Output of a DFT surrogate for possibly hypothetical materials

SmThSi₂ in Cmcm, orthorhombic by ML-DFT (PBEsol) → formation energy per atom -0.8 eV atom⁻¹
K₂SnTe₂Se in C2/m, monoclinic by ML-DFT (r2SCAN) → electronic dielectric permittivity εel (r2SCAN meta-GGA) 4.8
Cs8KYZr3As8 in C2, (001) surface by ML-DFT (r2SCAN) → surface energy per unit area 0.2 J/m^2
SrLa₂P₂N₆ in P1̄, triclinic, phosphorus self-interstitial, in the growth that favours it most by ML-r2SCAN+rVV10 with HSE06 band edges (remark: further charges may be stable) → defect formation energy at mid-gap 4.8 eV
Se-Te-Si glass (30 at.% Te and 19 at.% Si, balance Se) by an ML model of a learned potential → ρ 4.1 g cm⁻³
Se-Ge-As glass (20 at.% Ge and 18 at.% As, balance Se) by ML-hybrid DFT (HSE06) (remark: a learned potential made the glass) → estimated Eg excluding tail states 2.3 eV
GeAg₂ in Fd3̄m, cubic by ML-DFT (PBEsol) → K0 92 GPa
HfTe2 in Pnnm by ML-r2SCAN+rVV10, quasi-harmonic to first order → mean linear thermal expansion coefficient at 300 K from r2SCAN 12 ×10⁻⁶ K⁻¹